Learned estimates of DFT results for materials that may not exist (not simulated directly)

Calculations on the (201̄) surface of Bi₄K₄Ca in C2/m with ML-r²SCAN+rVV10 yield a surface energy of 0.30 J/m².

Calculations on CrRbO₃F in P2₁/c with ML-r²SCAN yield a static dielectric constant of 5.38.

With ML-r²SCAN, we obtain for the (101̄0) surface of Pb₄AuPt₃ in P3̄m1 a surface energy of 0.67 J/m².

With ML-r²SCAN, we obtain for amorphous SiO2/HfO2 with an oxide layer of 50% Mg and 50% W, at 10.9×10¹⁴ cations/cm² (remark: a learned potential made the glass; this method failed a lab check; the HfO2 is largely crystalline) a threshold shift of -0.200 V.

With ML-r²SCAN, we obtain for crystalline MgTiN2 on amorphous Al2O3 (remark: a learned potential made the glass; this method failed a lab check) an effective work function of 3.97 eV.

Calculations on amorphous Hf48B44Zr8 oxynitride with 46% N with ML-r²SCAN+rVV10 (remark: a learned potential made the glass) yield a formation energy of -2.33 eV/atom.

With ML-r²SCAN, we obtain for Ba₂ZrO₈H₈ in P3 a hole mass of 7.2 m_e.

With ML-r²SCAN+rVV10 with HSE06 band edges, we obtain for Ni(001) on Bi2O3(−101) (bismite structure) an electron barrier of 1.48 eV.

With ML-r²SCAN+rVV10 with HSE06 band edges, we obtain for a Ta(110) coating on γ-LiAlO2-structured LiAlO₂(100) an electron barrier of 1.99 eV.

Calculations on CaLaAgO3 in Cmcm with ML-r²SCAN yield an estimated band gap of 2.57 eV.

With ML-r²SCAN with hybrid band edges, we obtain for amorphous Ti0.9Hf0.1O1.22N0.52 on monolayer MoTe2 (remark: a learned potential made the glass; this method failed a lab check) an electron barrier of -0.05 eV.

Calculations on the AlNbO₄(001) [C2/m]/Ga₂O₃(100) [C2/m] interface with ML-r²SCAN+rVV10 with HSE06 band edges yield a valence offset (film less substrate) of -0.15 eV.

Calculations on the (001) surface of CuLiO₂ in I4₁/amd with ML-r²SCAN+U+rVV10 yield an ionization energy of 6.25 eV.

Calculations on the (001) surface of Sm2Te3 in Fddd with ML-r²SCAN (remark: 4f levels left out) yield an ionization energy of 5.26 eV.

Calculations on Bi2ZnF8 in C2/m with ML-HSE06 yield an electronic permittivity of 2.84.

Calculations on the (0001) surface of Bi₂ZnCs₄ in R3̄m with ML-r²SCAN+rVV10 yield an ionization energy of 2.33 eV.

Calculations on S₁₀H₅FCl₂ in P1̄ with ML-r²SCAN+rVV10 yield an electron effective mass of 2.38 electron masses.

Calculations on PdY in Cmcm with ML-r²SCAN yield a bulk modulus of 91 GPa.

With ML-HSE06, we obtain for amorphous Si54Al34Y12 oxynitride with 30% N (remark: a learned potential made the glass) an estimated gap with tail states of 4.52 eV.

Calculations on N on P's site in RuP3 in P-1 with ML-DD-RSH-CAM (remark: further charges may be stable) yield a transition level above valence band (+1/0) of 0.44 eV.

Calculations on AgSiO2N3 in Pbcm with ML-r²SCAN yield an electron effective mass of 1.40 electron masses.

With an ML model of a learned potential, we obtain for amorphous Se55Y20Sc15Al10 oxide a density of 3.90 g/cm³.

Calculations on CoLaSi₂ in Cmcm with ML-r²SCAN yield a shear modulus of 64 GPa.

Calculations on the (100) surface of Mg2Si2SbP3 in C2 with ML-r²SCAN yield a surface energy of 0.92 J/m².

Calculations on the (111) surface of Sc3Mg2Pd3 in P4/mmm with ML-r²SCAN yield a surface energy of 1.26 J/m².

With ML-r²SCAN, we obtain for MgGe₃ in Pm3̄m (remark: without LO-TO splitting) a highest zone-center phonon of 209 cm⁻¹.

With ML-r²SCAN, we obtain for V₂Ca₈P₈IBr in Cmc2₁ a static dielectric constant of 15.3.

With ML-HSE06, we obtain for Ni₂RbH₃Se₂O₁₀ in C2/m an estimated band gap of 4.99 eV.

Calculations on the LaN(100) [Fm3̄m]/Ca₃WO₆(001) [P2₁/c] interface with ML-r²SCAN+rVV10 with HSE06 band edges yield a valence offset (film less substrate) of 2.90 eV.

With ML-r²SCAN, we obtain for a neutral O vacancy in Tl4Os4O13 in Pmma (O-rich) a formation energy of 1.23 eV.

Calculations on CsDyTeO₃BrF in P2₁/c with ML-HSE06 (remark: 4f levels left out) yield an estimated band gap of 5.16 eV.

With ML-r²SCAN with HSE06 band edges, we obtain for manganese replacing tantalum (MnTa) in zinc tantalate (ZnTa₂O₆) in P4₂/mnm (remark: further charges may be stable) a transition level above valence band (0/-1) of 1.05 eV.